Estimated by a model fitted to DFT

Task: estimate the ML-predicted HSE06 hybrid DFT result for V_O-N_i in monoclinic hafnium dioxide [P21/c, no. 14] (remark: shallow levels aren't counted).
Answer: transition level above valence band (+3/+1) 1.59 eV

Task: estimate the ML-estimated HSE06 hybrid DFT result for P_Ga-F_i in gallium mononitride (GaN).
Answer: binding energy (positive if they attract) (P_Ga(0) + F_i(-1) → P_Ga–F_i(-1)) 0.8 eV